* monoclinic K2Mn3S4 in #13: ML-r2SCAN+rVV10 and r2SCAN polaron-renormalised hole mass 5.5 m0
* Bi2OSe2 in R3m: ML-r2SCAN+rVV10 and r2SCAN polaron-renormalised hole mass 0.72 m0
* monoclinic Ba2Sr3CaTe6 in #12: ML-r2SCAN+rVV10 and r2SCAN polaron-renormalised hole mass 0.70 m0
* PtSrS3 in C2/m: ML-r2SCAN+rVV10 and r2SCAN polaron-renormalised hole mass 1.25 m0
* Tl2HfTe3 in P21/m: ML-DFT-r2SCAN polaron-renormalised hole mass 0.295 m0
* monoclinic Ag2V4O11 in #12: ML-DFT-r2SCAN polaron-renormalised hole mass 6.0 m0
* trigonal GeAt2 in #164: ML-DFT-r2SCAN polaron-renormalised hole mass 1.19 m0
* RbLuS2 in P63/mmc: ML-r2SCAN+rVV10 and r2SCAN polaron-renormalised hole mass 1.72 m0
* Ga3InP4 in P-43m: ML-r2SCAN+rVV10 and r2SCAN polaron-renormalised hole mass 0.50 m0
* cubic BeSe in #216: ML-r2SCAN+rVV10 and r2SCAN polaron-renormalised hole mass 0.67 m0
* monoclinic LaPS4 in #14: ML-r2SCAN+rVV10 and r2SCAN polaron-renormalised hole mass 2.46 m0
* rhombohedral AlS in #160: ML-r2SCAN+rVV10 and r2SCAN polaron-renormalised hole mass 1.02 m0
* ZnSnO3 in Pm-3m: ML-DFT-r2SCAN polaron-renormalised hole mass 4.2 m0
* monoclinic Ba2Mg3CaTe6 in #12: ML-r2SCAN+rVV10 and r2SCAN polaron-renormalised hole mass 0.64 m0
* monoclinic GaSbTe in #8: ML-r2SCAN+rVV10 and r2SCAN polaron-renormalised hole mass 0.48 m0
* rhombohedral HfTlSbS4 in #166: ML-r2SCAN+rVV10 and r2SCAN polaron-renormalised hole mass 0.81 m0
* monoclinic YSnBS4 in #4: ML-r2SCAN+rVV10 and r2SCAN polaron-renormalised hole mass 1.86 m0
* Sr2HfSc2Si2O11 in C2: ML-DFT-r2SCAN polaron-renormalised hole mass 11.4 m0
* cubic Tl3TaS4 in #217: ML-r2SCAN+rVV10 and r2SCAN polaron-renormalised hole mass 1.97 m0
* triclinic CsMoO2 in #2: ML-DFT-r2SCAN polaron-renormalised hole mass 4.9 m0
* tetragonal LaBiV2O8 in #119: ML-DFT-r2SCAN polaron-renormalised hole mass 5.6 m0
* CuGeSe3 in C2/m: ML-r2SCAN+rVV10 and r2SCAN polaron-renormalised hole mass 0.95 m0
* monoclinic YAgSe2 in #12: ML-DFT-r2SCAN polaron-renormalised hole mass 0.69 m0
* orthorhombic Sr2ScAlS5 in #36: ML-r2SCAN+rVV10 and r2SCAN polaron-renormalised hole mass 2.11 m0
* monoclinic GeBeS2 in #14: ML-DFT-r2SCAN polaron-renormalised hole mass 0.97 m0
* rhombohedral KNdS2 in #166: ML-DFT-r2SCAN polaron-renormalised hole mass 1.62 m0
* PrBi2O4Br in P4/mmm: ML-DFT-r2SCAN polaron-renormalised hole mass 1.95 m0
* triclinic Sn(SeCN)2 in #2: ML-r2SCAN+rVV10 and r2SCAN polaron-renormalised hole mass 1.90 m0
* orthorhombic Ga7BN8 in #33: ML-r2SCAN+rVV10 and r2SCAN polaron-renormalised hole mass 2.12 m0
* orthorhombic Rb2KAlO3 in #67: ML-DFT-r2SCAN polaron-renormalised hole mass 15.6 m0
* trigonal Cu2ScSiO4 in #164: ML-DFT-r2SCAN polaron-renormalised hole mass 4.8 m0
* CuAlTeSe in Cc: ML-DFT-r2SCAN polaron-renormalised hole mass 0.40 m0